compound, space group, system, method, remark, result
Ni24Si7Pb, Fm-3m, -, ML-r2SCAN, -, ΔH_f -0.35 eV atom⁻¹
NdNi9In2, P4/mbm, -, ML-PBEsol, -, rigidity modulus 67 GPa
Fm-3m TiN(100) on P4mm PbTiO3(100), -, -, ML-r²SCAN+rVV10 with HSE06 band edges, this method failed a lab check, Schottky barrier height for electrons 0.19 eV
Zr6FeAl2 on an InAlP2(110) substrate, -, -, ML-r2SCAN, -, areal energy density of the interface -0.47 J/m²
C4H14N12O2, P21/c, -, ML-r2SCAN, -, ΔH_f -0.17 eV atom⁻¹
K2Tl2SnF6, C2/m, -, ML-r²SCAN+rVV10, -, hole effective mass m_p* 2.49 m0
Ba3Ge6O12N2, P-3, -, ML-HSE06, -, high-frequency relative permittivity 3.18
Y2Si2O7, P2_1/c, H interstitial defect (H_{i}), "an ML model of the study of a defect (r²SCAN, against HSE06's band edges)", further charges may be stable, defect formation energy at mid-gap under the most favorable growth conditions 1.31 eV
ScB2 on Cd2SeTe(001), -, -, ML-r²SCAN with HSE06 band edges, this method failed a lab check, Schottky barrier height for electrons -0.01 eV
TaPt2 on a Si(001) substrate, -, -, ML-r2SCAN, -, areal energy density of the interface 0.23 J/m²
CsGa(SeO4)2, Cm, -, ML-r2SCAN, -, estimated energy gap 3.80 eV
AlAsP (62.5% P)/GaAs heterojunction on GaAs0.375P0.625(001), -, -, ML-HSE06 + spin-orbit coupling, this method failed a lab check, valence-band edge of the first layer above that of the second layer -1.00 eV
Mn3IrRu2As3 (102), Amm2, -, an ML model of the study of adsorption in HSE06 (starting from r²SCAN's structures), -, energy of adsorption of OH from the Heyd–Scuseria–Ernzerhof (HSE06) functional -0.41 eV
non-crystalline Fe66P23Si8B3, -, -, ML-r2SCAN, a learned potential made the glass, ΔE_form -0.14 eV atom⁻¹
a-HfO2 with an AgFe metal gate, -, -, ML-r2SCAN, a learned potential made the glass, unrelaxed work of adhesion 0.54 J/m²
Ca2Rh4InSb3, P-4m2, -, ML-r2SCAN, -, plasma energy ħω_p 3.69 eV